A fitted model's guesses for materials that may not exist (not calculations):

[ML-DFT-r2SCAN] GeW2O6 (001) (Pm): work function φ = 5.1 eV
[ML-DFT-r2SCAN] Co8Mo6Eu (1-10) (P-1): work function φ = 3.9 eV
[ML-DFT-r2SCAN] Mo2Sc3NaC6 (0001) (R-3m): work function φ = 2.4 eV
[ML-rev-vdW-DF2] Bi4Sn2TiTe8 (017) (Immm): work function φ = 4.3 eV
[ML-DFT-r2SCAN] Al8Ag (01-11) (P-3m1): work function φ = 4.1 eV
[ML-r²SCAN+rVV10] PtOBr (001) (P4/nmm): work function φ = 5.7 eV
[ML-r²SCAN+rVV10] NiIr5 (Cmmm), (151) surface: work function φ = 5.3 eV
[ML-r²SCAN+rVV10] BaZnGe (P213), (201) surface: work function φ = 3.1 eV